Approximate values from a learned model for possibly hypothetical materials (not first-principles results).

1. B2O3 [R-3c]: ML-HSE06 hybrid DFT RI 1.583
2. RbCeF4 [Pnma]: ML-r2SCAN+U and HSE06 RI 1.525
3. NdOI [P4/nmm]: ML-r2SCAN and r2SCAN+rVV10 RI 2.12
4. La4Al6O15 [C2/c]: ML-r2SCAN meta-GGA RI 1.82
5. PIBrF₅ [P1̄]: ML-r2SCAN and r2SCAN+rVV10 RI 1.70
6. Cs₄ZnP₂ [R3̄m]: ML-r2SCAN and r2SCAN+rVV10 RI 2.17
7. SrYO(BiO₃) [Pnma]: ML-r2SCAN meta-GGA RI 2.09
8. SrSnS₃ [Pnma]: ML-HSE06 hybrid DFT RI 2.59
9. La₂Re₂O₇ [Fd3̄m]: ML-HSE06 hybrid DFT RI 2.35
10. Ni2GeSe4 [Pnma]: ML-r2SCAN and HSE06 RI 3.24
11. Ag₂TiO₃ [Pmmn]: ML-r2SCAN+U, of the electrons alone, at long wavelengths RI 2.46
12. Cu₂AlO₄ [I4₁/a]: ML-r2SCAN meta-GGA RI 2.98
13. TiSeO4 [Pnma]: ML-HSE06 hybrid DFT RI 2.09
14. SnO(SeO₄) [C2/c]: ML-HSE06 hybrid DFT RI 1.75
15. KNaHf₃Ti₃O₁₃ [P2₁]: ML-r2SCAN meta-GGA RI 2.07
16. Sr₄FeNbO₈ [Cmmm]: ML-HSE06 hybrid DFT RI 2.02